Estimates, from a fitted model

For each compound: ML-estimated enthalpy of formation ΔH_f [eV/atom]; ML-estimated average atomic volume [Å³]; ML-estimated Debye temperature [kelvin]; ML-estimated coefficient of thermal conductivity [W/(cm K)]; ML-estimated shear modulus [GPa]
LaFe2: 0.00 18.4 223 0.081 25.3
Ba<sub>3</sub>LiMn<sub>3</sub>BH<sub>31</sub>: -0.21 9.9 353 0.0185 17.1
CoCl<sub>3</sub> (cobalt(III) chloride): -0.87 21 228 0.0189 13.6
Ho8S9: -2.29 21 259 0.317 48.6
LaCd2: -0.37 27 181 0.134 21.6
BBr<sub>3</sub>Cl<sub>6</sub>: -0.50 29 128 0.0101 3.70
TlCuSn<sub>2</sub>F<sub>3</sub>O<sub>4</sub>: -1.88 13.9 326 0.0225 42.5
EuRbBr3: -2.26 38 141 0.0083 8.4